# Output of a DFT surrogate for real and hypothetical materials (not simulated directly)

crystal, space group, system, theory, defect formation enthalpy ΔHf [eV]
Sc3O5, "C2/m, #12", "neutral O vacancy, O-rich limit", ML-r2SCAN+U, 1.27
HfGa3Ag2BO9, "Pc, #7", "neutral O vacancy, O-rich limit", ML-HSE06, 3.50